Rough figures, taken from calculations and perturbed at random

Q: What does approximate HSE06 give for the $\mathrm{Ta_{Hf}}$–$\mathrm{C_{O}}$ center in ferroelectric orthorhombic HfO$_2$?
A: The E$_b$ for neutral pair from neutral constituents (positive if bound) is 2.42 eV.

Q: What does approximate HSE06 give for As on N's site next to Fe on Ga's site in wurtzite GaN (P63mc)?
A: The E$_b$ for $\mathrm{As_{N}}^{•}$ + $\mathrm{Fe_{Ga}}^{×}$ → ($\mathrm{As_{N}}$–$\mathrm{Fe_{Ga}}$)$^{•}$ (positive if bound) is 1.2 eV.

Task: estimate the approximate HSE06 result for the $\mathrm{F_{i}}$–$\mathrm{B_{Si}}$ center in diamond cubic Si.
Answer: E$_b$ for neutral pair from neutral constituents (positive if bound) 1.86 eV